## La2WO6 (lanthanum tungsten oxide) (space group P212121), Eu at the La position
ML-r2SCAN with HSE06 band edges results
remark: further charges may be stable
transition level above valence band (+1/0): 1.17 eV

## RuSi15B8P8 (space group C2)
ML-r²SCAN results
electronic permittivity: 13.0

## Ge4TiSn3O16 (space group P21)
ML-r²SCAN results
predicted band gap: 2.48 eV

## ordered TiGe0.125Si0.875 (space group P21/m)
ML-r²SCAN results
energy of formation: -0.78 eV per atom